Machine-learning estimates, not calculations

formula & space group & system & functional & remark & result \\
\hline
wurtzite GaN & P63mc & complex of arsenic substituting for nitrogen and zirconium substituting for gallium & estimated HSE06 & - & binding energy, neutral complex from neutral partners -0.14 eV \\
corundum (Al2O3) & - & Ca on Al's site next to interstitial N & ML-HSE06 & shallow levels aren't counted & +1/0 thermodynamic level (from VBM) 1.95 eV \\
AlAs & - & interstitially diffusing O, q = -2, zinc-blende & estimated r2SCAN & - & migration barrier 2.08 eV \\
SiC & F-43m & O migration by the interstitial mechanism, 3C, charge +2 & estimated r2SCAN & - & migration barrier 3.35 eV \\
GaAs & F-43m & Sr_Ga–V_Ga complex, q = -4, zinc-blende & ML-r2SCAN & - & migration enthalpy 2.38 eV \\
Ga2O3 & C2/m & interstitial Ag in charge state +2, β-phase & ML-estimated r2SCAN & - & kinetic barrier to long-range diffusion 0.3 eV \\
2H-WSe2 & P63/mmc & nearest-neighbour pair of the H interstitial and interstitial Cr & ML-HSE06 & - & binding energy of the pair in charge state 0 0.82 eV \\
ZrO2 & P21/c & interstitial Al diffusion, monoclinic, charge +3 & surrogate r2SCAN & - & diffusion barrier 2.25 eV \\
α-quartz SiO2 & - & Al on Si's site next to a vacancy of Si & ML-HSE06 & shallow levels aren't counted & ε(0/-1) referenced to the valence band edge 2.16 eV \\
β-Si3N4 & P63/m & Sb_Si-Fe_i complex & ML-predicted HSE06 & - & binding energy of the pair in charge state -1 0.94 eV \\
monoclinic HfO2 & - & interstitial Fe beside a Mg atom occupying a Hf site & ML-estimated HSE06 & shallow levels aren't counted & transition level below conduction band (+1/0) 3.19 eV \\
WC-type TaN & - & vacancy-assisted Co on N sites (with V_N) & ML-estimated r2SCAN & - & migration barrier 4.7 eV \\
CaF2 & Fm-3m & In_Ca-In_Ca pair & surrogate HSE06 & - & binding energy (positive if they attract) (between neutral defects) 1.16 eV \\
diamond (C) & - & Sn on C's site next to interstitial F & ML-predicted HSE06 & - & binding energy (positive if they attract) (Sn_C(0) + F_i(-1) + h⁺ → Sn_C–F_i(0)) 1.04 eV \\
wurtzite ZnO & P63mc & Ca substituting for Zn adjacent to C at a site normally held by O & ML-HSE06 & shallow levels aren't counted & transition level above valence band (0/-1) 1.92 eV \\
HfZrO4 & Pc & B on Zr's site next to W on Hf's site, an ordered alloy & surrogate HSE06 & - & binding energy (positive if they attract) (B_Zr(-1) + W_Hf(+2) → B_Zr–W_Hf(+1)) 1.01 eV \\
h-BN & P63/mmc & In_B-N_B pair & surrogate HSE06 & shallow levels aren't counted & ε(+2/+1) − E_V 0.49 eV \\
crystalline InGaZnO4, with Ga and Zn ordered in rows & - & O_i interstitial beside a Ti atom occupying a Zn site & ML-estimated HSE06 & - & binding energy (positive if they attract) (between neutral defects) 2.61 eV \\
wurtzite AlN & - & substitutional Sn on the Al sublattice beside a Re atom occupying an Al site & estimated HSE06 & shallow levels aren't counted & CBM-referenced depth of ε(+3/+2) 3.95 eV \\
diamond cubic Si & - & substitutional Bi on the Si site with Cl at an interstitial site as its nearest neighbour & ML-HSE06 & shallow levels aren't counted & thermodynamic +2/0 level above the valence band 0.61 eV \\
zircon-type HfSiO4 & - & complex of a Zr atom occupying a Si site and a Cu atom at an interstitial site & ML-HSE06 & shallow levels aren't counted & +1/-1 level, VBM-referenced 5.5 eV \\
hexagonal La2O3 & - & complex of substitutional Be on the La sublattice and a Sc atom occupying a La site & ML-HSE06 & shallow levels aren't counted & thermodynamic +1/-1 level above the valence band 1.14 eV \\
α-Ge & - & nearest-neighbor pair of zinc on the germanium site and gallium substituting for germanium & ML-estimated HSE06 & - & binding energy (positive if they attract) (Ga_Ge(-1) + Zn_Ge(-2) → Ga_Ge–Zn_Ge(-3)) -0.88 eV \\
anatase TiO2 & I41/amd & substitutional I on the O site paired with a single Cl atom replacing O at nearest-neighbour distance & ML-HSE06 & shallow levels aren't counted & +6/+4 charge-state transition energy above the VBM 0.93 eV \\